# ML estimates for real and hypothetical materials

Compound  Symmetry  Method  Result
Ti15TaS32  R-3m  ML-GGA-PBEsol  density 3.5 g/cc
Ca6AgIn2  I-4  ML-r²SCAN  700–1350 nm absorption cross section per volume of a sphere in water in the small-particle limit 5.4 μm²/μm³
Ba2Sc5Ag4  Fmmm  ML-r²SCAN  interband ε2 at 0.5 eV 64
Sc16Al12InSn3  R-3m  ML-r²SCAN  average sound velocity 3.9 km/s